Values estimated by a neural network for materials that may not exist

At the ML-r²SCAN+rVV10 level, P$_2$W$_2$O$_{11}$ (space group No. 166) shows a predicted least direct gap slope with log volume of -1.34 eV.